cesium fluoride in Pm-3m, no. 221
functional: ML-r2SCAN shifted to the HSE06 gap
589 nm refractive index: 1.6

CdIn2SnP4 in I-42m, no. 121
functional: an ML model of an independent-particle absorption spectrum (r2SCAN+rVV10, shifted to HSE06's gap)
589 nm refractive index: 3.5

C12H23PSr in Cmce
functional: ML-r2SCAN+rVV10 shifted to the HSE06 gap
589 nm refractive index: 1.7

Ca2(OH)2IF in Cm
functional: ML-r2SCAN shifted to the HSE06 gap
589 nm refractive index: 1.8